1. VNiB3 [Pmma]: ML-DFT (PBEsol) Young's modulus 445 GPa
2. Al4BiP2Te [I-42m]: ML-r²SCAN+rVV10 states at Fermi level with spin-orbit coupling 0.268 per eV per atom
3. Sc9Al4Ga6Rh5 [Cmmm]: ML-DFT (r2SCAN) elastic constant (C33) 166 GPa
4. Mg2Al6O11 [Pnnm]: ML-DFT (r2SCAN) estimated gap slope with log volume -7.55 eV
5. Ag3CeY2S6 [C2/m]: ML-r²SCAN shifted to the HSE06 gap efficiency of an ideal solar cell 0.5 μm thick by direct absorption 3.2 %
6. Sr2Ag7Al3 [P2/m]: ML-DFT (r2SCAN) elastic constant (C12) 51 GPa
7. BaCa3Ga2Pt6 [R-3m]: ML-DFT (r2SCAN) interband ε2 (0.75 eV) 53
8. SrGaF5 [C2/c]: ML-DFT (r2SCAN) isochoric specific heat at 298 K 0.595 J/(g K)
9. La4Mn3OsSi4 [Pmc21]: ML-DFT (r2SCAN) resistivity times mean free path along worst axis 74 ×10⁻¹⁶ Ω m²
10. V5Pd [C2/m]: ML-DFT (r2SCAN) plasmonic quality −ε1/ε2 at 633 nm 0.21
11. Ba3InP3 [I213]: ML-r²SCAN+rVV10 shifted to the HSE06 gap estimated onset above band gap 0.089 eV
12. NaRbMgSn [P1]: ML-r²SCAN shifted to the HSE06 gap birefringence at long wavelengths 0.54